Task: estimate the ML-DFT (r2SCAN) result for rhombohedral Au3 Ba12 In11 Pd1 Pt9 (space group #148).
Answer: plasmonic quality −ε1/ε2 at 633 nm 0.23